# Output of a DFT surrogate for real and hypothetical materials

At the ML-PBE0 level, Lu$_2$TiO$_5$ (Cmc2$_1$, no. 36) shows a static dielectric constant ε$_0$ of 14.4. According to ML-r2SCAN+rVV10, wurtzite-kesterite Ag$_2$ZnSiS$_4$ has a static dielectric constant ε$_0$ of 8.3. According to ML-r2SCAN+U and HSE06, CaV$_5$O$_{12}$ (P1, no. 1) has a static dielectric constant ε$_0$ of 12.6. At the ML-r2SCAN level, Ca$_5$MnP$_4$ (C2, no. 5) shows a static dielectric constant ε$_0$ of 16.3. According to ML-r2SCAN and r2SCAN+rVV10, Mg$_2$Sc$_2$Te$_5$ (P6$_3$/mmc, no. 194) has a static dielectric constant ε$_0$ of 18.5. At the ML-r2SCAN level, Zr$_4$TiIrO$_{12}$ (P4/mmm, no. 123) shows a static dielectric constant ε$_0$ of 61.3. At the ML-r2SCAN+rVV10 and PBEsol level, WMoTeSe$_3$ (P3m1, no. 156) shows a static dielectric constant ε$_0$ of 15.0. At the ML-r2SCAN level, Ca4Sc4Nb2SiMo2O12 (P-1) shows a static dielectric constant ε$_0$ of 20.4.